Estimated by a model fitted to DFT

At the surrogate r²SCAN+rVV10 level, R-3m KSmS2(0001) on P-3m1 Ge2Sb2Te5(0001) shows a work of interfacial separation of 0.25 J/m². According to surrogate r²SCAN+rVV10, face-centered cubic nickel(100) on an orthorhombic RuGa2(111) substrate (remark: this method failed a lab check: work of separation) has a work of interfacial separation of 3.53 J/m². According to surrogate r²SCAN+rVV10, rhombohedral Pt3Te4(0001) on a chalcopyrite CaGeN2(110) substrate (remark: this method failed a lab check: work of separation) has a work of interfacial separation of 0.58 J/m². According to surrogate r²SCAN+rVV10, Ca(001) on Sr-ended SrZrO3(010) (orthorhombic perovskite structure) (remark: this method failed a lab check: a work of adhesion's change between two substrates) has a work of separation (WoS) of 0.7 J/m². According to surrogate r²SCAN+rVV10, I-4 Ti3Ge(101) on R-3c InF3(01-12) (remark: this method failed a lab check: work of separation) has a work of interfacial separation of 3.01 J/m². At the surrogate r²SCAN+rVV10 level, rhodium(111) on a vanadium monoboride (111) (CrB structure) substrate (remark: this method has passed no lab check, and failed one on pairs that react) shows a work of separation (WoS) of 5.15 J/m². According to surrogate r²SCAN+rVV10, rhombohedral bismuth selenide (0001) on an orthorhombic Y3TaO7(110) substrate has a work of interfacial separation of 0.47 J/m². At the surrogate r²SCAN+rVV10 level, titanium disilicide (001) [Fddd] on a body-centered cubic lithium(111) substrate shows a work of interfacial separation of 1.85 J/m². At the surrogate r²SCAN+rVV10 level, bcc cesium(111) on a hexagonal tantalum disulfide (0001) substrate shows a work of interfacial separation of 1.35 J/m². According to surrogate r²SCAN+rVV10, monoclinic Pd7Se2(10-1) on a tetragonal strontium orthotitanate (001) substrate (remark: this method failed a lab check: work of separation) has a work of interfacial separation of 1.12 J/m². At the surrogate r²SCAN+rVV10 level, antiperovskite Ti3AlC(111) on a trigonal tin diselenide (0001) substrate (remark: this method failed a lab check: work of separation) shows a work of interfacial separation of 3.22 J/m². At the surrogate r²SCAN+rVV10 level, P-42m AgIn5Se8(001) on P-4m2 AlGaAs2(100) [zincblende (110)] shows a work of interfacial separation of 0.29 J/m². At the surrogate r²SCAN+rVV10 level, Pm-3m NdCd(100) on P-6m2 WC(10-11) shows a work of interfacial separation of 3.55 J/m². At the surrogate r²SCAN+rVV10 level, cubic niobium carbide (100) on an orthorhombic Nb3B4(101) substrate shows a work of interfacial separation of 3.24 J/m². According to surrogate r²SCAN+rVV10, P63/mmc Mg(0001) on P6/mmm NbB2(10-11) has a work of interfacial separation of 2.11 J/m². At the surrogate r²SCAN+rVV10 level, Pa-3 PdAs2(100) on Fm-3m Al(110) shows a work of interfacial separation of 1.7 J/m². At the surrogate r²SCAN+rVV10 level, tetragonal NbRu(110) on a trigonal BaMg2P2(10-11) substrate (remark: this method failed a lab check: work of separation) shows a work of interfacial separation of 1.7 J/m². At the surrogate r²SCAN+rVV10 level, fcc copper(111) on a B1 potassium iodide (110) substrate (remark: this method failed a lab check: work of separation) shows a work of interfacial separation of 0.44 J/m². According to surrogate r²SCAN+rVV10, face-centered cubic gold(110) on a rhombohedral strontium cyanamide (11-20) substrate (remark: this method failed a lab check: work of separation) has a work of interfacial separation of 0.87 J/m². According to surrogate r²SCAN+rVV10, cubic barium fluoride (111) on a low-temperature chromium triiodide (0001) substrate has a work of interfacial separation of 0.21 J/m². According to surrogate r²SCAN+rVV10, molybdenum(110) on a sodium chloride (001) (rock salt structure) substrate (remark: this method failed a lab check: a work of adhesion's change between two substrates) has a work of separation (WoS) of 0.46 J/m². According to surrogate r²SCAN+rVV10, P-6m2 WN(0001) on P63/mmc V2AlC(0001) has a work of interfacial separation of 7.25 J/m². According to surrogate r²SCAN+rVV10, cubic HoTl(100) on a cubic Ir3Ge7(100) substrate has a work of interfacial separation of 3.18 J/m². According to surrogate r²SCAN+rVV10, rhombohedral barium hexafluorogermanate (11-20) on a tetragonal calcium peroxide (001) substrate has a work of interfacial separation of 0.51 J/m². At the surrogate r²SCAN+rVV10 level, orthorhombic calcium titanate (100) on a trigonal silica(10-11) substrate shows a work of interfacial separation of 1.99 J/m². At the surrogate r²SCAN+rVV10 level, orthorhombic BaAg2(011) on a cubic neodymium monoselenide (100) substrate shows a work of interfacial separation of 0.72 J/m². According to surrogate r²SCAN+rVV10, monoclinic zirconia(111) on a hexagonal KSnAs(10-10) substrate has a work of interfacial separation of 0.65 J/m². According to surrogate r²SCAN+rVV10, Pm-3n Mo3Si(111) on Fm-3m Al(111) has a work of interfacial separation of 3.9 J/m². At the surrogate r²SCAN+rVV10 level, strontium(111) on a zirconium monosilicide (210) (FeB structure) substrate (remark: this method has passed no lab check, and failed one on pairs that react) shows a work of separation (WoS) of 1.57 J/m². According to surrogate r²SCAN+rVV10, rhombohedral boron(01-12) on a hexagonal gallium nitride (10-10) substrate has a work of interfacial separation of 2.79 J/m². At the surrogate r²SCAN+rVV10 level, rhombohedral RbDyO2(10-14) on a B1 potassium iodide (110) substrate shows a work of interfacial separation of 0.31 J/m². At the surrogate r²SCAN+rVV10 level, orthorhombic Zr3AlN(021) on a hexagonal cadmium(10-11) substrate shows a work of interfacial separation of 2.59 J/m².